Provenance: each value below was estimated by a machine-learned model emulating the named method, and none was calculated or measured. Some random noise has been added.

Q: What is the estimated HSE06 pair stabilization energy (energy saved by combining two neutral defects into a neutral complex) for O substituting for Ge and In on the Ge sublattice in adjacent positions in the SiGe, ordered as zinc blende (the real alloy is random) lattice? A: 1.30 eV.
System: the PdTe/Si(111) interface with an interstitial S atom (remark: an idealized interface); functional: estimated r2SCAN; segregation energy per dopant atom: -2.46 eV.
Within the estimated r2SCAN approximation, the dopant segregation energy for substitutional As at the junction of Au and SiGe(001) (remark: an idealized interface) takes the value -0.9 eV.
For reference, the estimated r2SCAN segregation energy (energy change on moving the dopant from inside the semiconductor to its most stable interface site) for an interface between V3B2 and Si(111) containing the As-on-Si substitution (remark: an idealized interface) is about -0.8 eV.
We report the estimated HSE06 neutral complex binding energy for one La atom in place of a host B atom and the Au_i defect side by side in BN (F-43m) as 0.6 eV.
At the estimated HSE06 level, the binding energy (neutral pair relative to its separate neutral parts, positive if bound) for the 1NN complex of an extra Mn atom between lattice sites with one Mn atom in an interstitial position in Ga2O3 (C2/m) is 1.9 eV.
The short answer is that the estimated r2SCAN relaxed work of separation (impurity left on the energetically preferred surface) for the Ir(111)/HfO2(111) (baddeleyite structure) stack with C at an areal density of 9.2 nm^-2 between the layers (remark: not checked against measurements) is 0.5 J/m2.
